The following values are all machine-learning estimates of the named functional's results, rather than calculations or measurements. Some random noise has been added.

If estimated r²SCAN is used for a-Ta0.9Nb0.1O2.5 on Si(100) with tin substituting for Si at the interface (remark: an idealized interface; a learned potential made the glass), the resulting energy of segregation (dopant at the optimal interface site minus dopant in the semiconductor) is -0.39 eV.
When one vanadium atom in an interstitial position at the interface that Si(100) forms with ScGe (CrB type) (remark: an idealized interface) is treated with estimated r²SCAN, the segregation energy (minimum dopant energy over interface sites minus its energy within the semiconductor) is about -2.36 eV.
Using estimated r²SCAN, we find that the segregation energy for an extra sodium atom between lattice sites located at the Ge(100)/VRh3 boundary (remark: an idealized interface) is -1.3 eV.
In the estimated r²SCAN description of an interface between Y2Au and SiGe(110) containing substitutional carbon on the Si site (remark: an idealized interface), the dopant segregation energy (best interface site relative to the semiconductor interior, negative if the interface is preferred) is about -1.2 eV.
The estimated r²SCAN functional places the bulk-to-interface transfer energy (dopant energy at the best interface site minus that in the semiconductor) for interstitial boron sitting between the FeB4 film and the Si(110) surface (remark: an idealized interface) at -3.2 eV.
